Estimates from a network trained on simulations for real and hypothetical materials

formula, symmetry, system, method, ionization potential [eV]
YAsO4·H2O, P-1, "(010) surface, from the bulk band edges", ML-HSE06, 8.45